Surrogate-model predictions

Q: What does ML-r²SCAN+rVV10 give for Pnma BaI2(001) on P-6m2 InSe(0001)?
A: The work per unit area to separate the interface into two free surfaces is 0.2 J/m2.